Estimates for ideal, clean interfaces

{"compound": "rhombohedral LiPb (10-11) deposited on rhombohedral RbErO2 (0001)", "method": "ML-predicted r2SCAN+rVV10", "remark": "this method failed a lab check: work of separation", "ideal work of separation (W_sep) [J/m^2]": 0.35}
{"compound": "cubic ThRh3 (100) deposited on tetragonal WSi2 (001)", "method": "ML-predicted r2SCAN+rVV10", "ideal work of separation (W_sep) [J/m^2]": 5.56}
{"compound": "Im-3m Li(110) on P6/mmm YSi2(10-11)", "method": "ML-predicted r2SCAN+rVV10", "ideal work of separation (W_sep) [J/m^2]": 1.51}
{"compound": "orthorhombic BeSiN2 (010) deposited on hexagonal AgCoO2 (0001)", "method": "ML-predicted r2SCAN+rVV10", "ideal work of separation (W_sep) [J/m^2]": 1.62}
{"compound": "Pnma Ru2Si(001) on Fm-3m Au(100)", "method": "ML-predicted r2SCAN+rVV10", "ideal work of separation (W_sep) [J/m^2]": 2.82}
{"compound": "orthorhombic Cu2SnTe3 (010) deposited on orthorhombic ZrSi2 (001)", "method": "ML-predicted r2SCAN+rVV10", "ideal work of separation (W_sep) [J/m^2]": 1.1}
{"compound": "Ni(111) on Al2SiO5(101) (andalusite structure)", "method": "ML-predicted r2SCAN+rVV10", "remark": "this method failed a lab check: a work of adhesion's change between two substrates", "separation work [J/m^2]": 0.97}
{"compound": "P-3m1 MgAl2C2(0001) on Pnna BiNbO4(010)", "method": "ML-predicted r2SCAN+rVV10", "ideal work of separation (W_sep) [J/m^2]": 1.05}
{"compound": "hexagonal Hf2S (10-10) deposited on cubic Co2MnSi (211)", "method": "ML-predicted r2SCAN+rVV10", "ideal work of separation (W_sep) [J/m^2]": 2.62}
{"compound": "hexagonal NbN (10-10) deposited on tetragonal CuPN2 (110)", "method": "ML-predicted r2SCAN+rVV10", "remark": "this method failed a lab check: work of separation", "ideal work of separation (W_sep) [J/m^2]": 0.81}
{"compound": "cubic Nb (100) deposited on rhombohedral As (0001)", "method": "ML-predicted r2SCAN+rVV10", "ideal work of separation (W_sep) [J/m^2]": 3.31}
{"compound": "tetragonal V3B2 (100) deposited on tetragonal NbIr (101)", "method": "ML-predicted r2SCAN+rVV10", "ideal work of separation (W_sep) [J/m^2]": 4.87}
{"compound": "Cu(111) on LiYF4(112) (scheelite structure)", "method": "ML-predicted r2SCAN+rVV10", "remark": "this method failed a lab check: a work of adhesion's change between two substrates", "separation work [J/m^2]": 0.44}
{"compound": "hexagonal NbB2 (0001) deposited on cubic AuZn (110)", "method": "ML-predicted r2SCAN+rVV10", "ideal work of separation (W_sep) [J/m^2]": 3.86}
{"compound": "rhombohedral RbTmS2 (0001) deposited on tetragonal LaSF (001)", "method": "ML-predicted r2SCAN+rVV10", "ideal work of separation (W_sep) [J/m^2]": 0.23}
{"compound": "hexagonal ZrNi3 (10-10) deposited on TiO2 (101) (I4_1/amd)", "method": "ML-predicted r2SCAN+rVV10", "remark": "this method failed a lab check: work of separation", "ideal work of separation (W_sep) [J/m^2]": 2.02}